Source of all values: a machine-learned model estimating the named method's output, not calculations or measurements. Some random noise has been added.

If you need the work of adhesion (energy per area to part the interface into relaxed surfaces, leaving the impurity where the energy is lower) for an overlayer of Cu(111) on LiF(110) (rock salt structure) with 8.1 atoms of S per square nanometre at the buried interface (remark: this method failed a lab check: a work of adhesion's change between two substrates), surrogate r2SCAN+rVV10 gives 0.5 J/m2.
What does surrogate r2SCAN+rVV10 give for the impurity-modified work of separation of the Au(111)-on-WB(112) (α-MoB structure) interface carrying 1.00 ML of B (remark: this method has passed no lab check, and failed one on pairs that react)? 1.63 J/m2.
Question: For the Pt(001)/O-terminated PdCoO2(0001) (delafossite structure) boundary decorated with B at an areal density of 13.4 nm^-2 (remark: this method has passed no lab check, and failed one on pairs that react), what is the interfacial work of separation (both surfaces relaxed, impurity retained by the one that binds it more strongly) in surrogate r2SCAN+rVV10? Answer: about 4.7 J/m2.
The table lists the surrogate r2SCAN+rVV10 film-substrate work of separation (including relaxation, with the impurity remaining on the surface where it is more stable) for an interface holding N at 0.56 monolayer coverage between NiAl(110) and Y-terminated YB2(0001) (aluminium diboride structure) (remark: this method has passed no lab check, and failed one on pairs that react) as 4.2 J/m2.
In surrogate r2SCAN+rVV10, the relaxed separation work associated with Nb(110) bonded to Zr-terminated CaZrO3(010) (orthorhombic perovskite structure) with a sheet density of 1.0e15 F atoms per cm² in between (remark: this method failed a lab check: a work of adhesion's change between two substrates) is 1.3 J/m2.
Result for the Sb(0001)/C-terminated W2C(110) (ζ-Fe2N structure) boundary decorated with 4.2e14 C atoms per square centimetre (remark: not checked against measurements), surrogate DFT (r2SCAN) level, work of separation after relaxation: about 0.59 J/m2.
[surrogate DFT (r2SCAN)] The impurity-modified work of separation for the Co(0001)/Ti-terminated Ti5Si3(0001) (Mn5Si3 structure) junction incorporating S at a dose of 4.2e14 cm^-2 (remark: not checked against measurements) is about 2.60 J/m2.
The surrogate DFT (r2SCAN) value of the relaxed work of separation for the Na(110)/LaAlO3(11-20) (rhombohedral perovskite structure) stack with P at a coverage of 1 ML between the layers (remark: not checked against measurements) is 0.53 J/m2.
The table lists the surrogate r2SCAN+rVV10 relaxed work of separation (impurity left on the energetically preferred surface) for the La(111)-on-HfC(001) (rock salt structure) interface carrying 14.0 atoms/nm² of Ti (remark: this method has passed no lab check, and failed one on pairs that react) as 2.67 J/m2.
Using surrogate DFT (r2SCAN), we find that the relaxed film-substrate work of separation for Ni(001) on Mg-terminated KMgF3(001) (cubic perovskite structure) with Cl impurities at 7.6e14 cm⁻² where the two meet (remark: not checked against measurements) is 0.0 J/m2.
Estimated separation energy per unit area (after relaxation, impurity kept on the side that minimizes the energy) for the CoAl(110)-on-TiSi2(111) (C54 structure) interface carrying 3.3 atoms/nm² of B (remark: this method has passed no lab check, and failed one on pairs that react) (surrogate r2SCAN+rVV10): 3.5 J/m2.
The relaxed interfacial work of separation for the Pd(001)/Sr-terminated SrHfO3(101) (orthorhombic perovskite structure) boundary decorated with C at 0.44 monolayer coverage (remark: not checked against measurements), according to surrogate DFT (r2SCAN), is about 1.0 J/m2.
Estimated relaxed adhesion energy (work per area to split the interface, minimized over which surface keeps the impurity) for the Ni(111)/TaN-terminated TaN(11-21) (ε-TaN structure) interface with a sheet density of 1.1e15 O atoms per cm² (remark: this method has passed no lab check, and failed one on pairs that react) (surrogate r2SCAN+rVV10): 1.3 J/m2.
For Al2O3(0001) (corundum structure) coated with Rh(001), with 12.3 H atoms per square nanometre at the boundary (remark: not checked against measurements), the film-substrate work of separation (including relaxation, with the impurity remaining on the surface where it is more stable) expected from surrogate DFT (r2SCAN) is about 0.8 J/m2.
Note on Cu(001) deposited over 7.4e14 atoms/cm² of C on CoSi(110) (FeSi structure) (remark: this method has passed no lab check, and failed one on pairs that react): relaxed separation work (lower of the values for leaving the impurity on the film or on the substrate) with surrogate r2SCAN+rVV10 is 2.25 J/m2.
Entry for the interface between Ag(001) and SnO2(101) (rutile structure) containing an amount of S equivalent to 1/3 ML (remark: not checked against measurements): surrogate DFT (r2SCAN) separation energy per unit area (after relaxation, impurity kept on the side that minimizes the energy) = 0.48 J/m2.
For reference, the surrogate DFT (r2SCAN) relaxed separation work (lower of the values for leaving the impurity on the film or on the substrate) for an interface holding 1.1e15 H atoms per square centimetre between Pb(111) and V-terminated V2AlC(0001) (211 MAX structure) (remark: not checked against measurements) is 0.7 J/m2.
As for an interface holding Si at a coverage of 1/4 ML between Sb(0001) and Nb-terminated NbB2(0001) (aluminium diboride structure) (remark: not checked against measurements), the interfacial work of separation with surrogate DFT (r2SCAN) comes out at 1.71 J/m2.
